Surrogate-model predictions for materials that may not exist (not first-principles results)

Q: What does ML-HSE06 give for As4CrLa2Pd3 (P1)?
A: The predicted band gap is 0.00 eV.

Task: estimate the ML-HSE06 result for Li2Cs3AgIn6Se12 (I-4).
Answer: predicted band gap 2.11 eV

Q: What does ML-HSE06 give for As3CTi4 (P6_3/mmc)?
A: The predicted band gap is 0.00 eV.

Task: estimate the ML-HSE06 result for CuAl2AsSe2 (I-4m2).
Answer: predicted band gap 1.83 eV

Q: What does ML-HSE06 give for Mn31Se32Zn (Pm-3m)?
A: The predicted band gap is 0.34 eV.

Task: estimate the ML-HSE06 result for RbSc4O10 (P-1).
Answer: predicted band gap 3.63 eV

Q: What does ML-HSE06 give for SrSbF7 (P21/c)?
A: The predicted band gap is 6.62 eV.

Q: What does ML-HSE06 give for Ca3Mg7O10 (Cmmm)?
A: The predicted band gap is 5.85 eV.

Q: What does ML-HSE06 give for Ag3Rb6S10V (Cm)?
A: The predicted band gap is 2.00 eV.

Q: What does ML-HSE06 give for Ba10Na3NpO18Th2 (C2/m)?
A: The predicted band gap is 2.91 eV.

Q: What does ML-HSE06 give for As4Ga2Sr3 (C2/c)?
A: The predicted band gap is 1.38 eV.

Q: What does ML-HSE06 give for CsThReN4 (P21/m)?
A: The predicted band gap is 3.40 eV.

Q: What does ML-HSE06 give for AgLi2Sc2Te6Y (I-42d)?
A: The predicted band gap is 1.35 eV.

Task: estimate the ML-HSE06 result for Ga2Ni7O10 (P-1).
Answer: predicted band gap 4.02 eV

Q: What does ML-HSE06 give for Sb3TbTe6 (R3m) (remark: 4f levels left out)?
A: The predicted band gap is 0.77 eV.

Task: estimate the ML-HSE06 result for Ni2O8P2Zn (P-1).
Answer: predicted band gap 5.12 eV

Q: What does ML-HSE06 give for F8Rb6Sr (I4mm)?
A: The predicted band gap is 7.28 eV.

Task: estimate the ML-HSE06 result for Ba3Bi2S6 (P1).
Answer: predicted band gap 2.12 eV

Task: estimate the ML-HSE06 result for In2K4O5 (P2_1/c).
Answer: predicted band gap 3.04 eV

Task: estimate the ML-HSE06 result for YWO4Br (C2/m).
Answer: predicted band gap 3.43 eV

Task: estimate the ML-HSE06 result for Na5Ge8Se5S10 (P-1).
Answer: predicted band gap 1.86 eV

Q: What does ML-HSE06 give for AgAsBrGeH3I2 (Cc)?
A: The predicted band gap is 2.30 eV.

Q: What does ML-HSE06 give for GaYB2O6 (P-1)?
A: The predicted band gap is 6.72 eV.

Task: estimate the ML-HSE06 result for As2O7Th (C2/m).
Answer: predicted band gap 6.02 eV

Task: estimate the ML-HSE06 result for Ge20H34N2CaO10 (P-1).
Answer: predicted band gap 3.38 eV

Q: What does ML-G0W0 with spin-orbit coupling give for GeS4Sn (R32)?
A: The predicted band gap is 2.93 eV.

Task: estimate the ML-HSE06 result for As6B2O16Sr12 (P2_1).
Answer: predicted band gap 1.56 eV

Q: What does ML-DD-r2SCANH with spin-orbit coupling give for Tl6SrMg4Si2Te2Se2 (R-3m)?
A: The predicted band gap is 0.58 eV.

Task: estimate the ML-HSE06 result for GeMgS (R-3m).
Answer: predicted band gap 0.59 eV

Q: What does ML-DD-r2SCANH with spin-orbit coupling give for BeK5SnTaTe8 (P-4m2)?
A: The predicted band gap is 1.63 eV.

Q: What does ML-DD-RSH-CAM with spin-orbit coupling give for BeCdGe2As4 (I-4)?
A: The predicted band gap is 0.98 eV.

Q: What does ML-HSE06 give for Cu6Lu4O6Os3Se3Y2 (P4mm)?
A: The predicted band gap is 0.24 eV.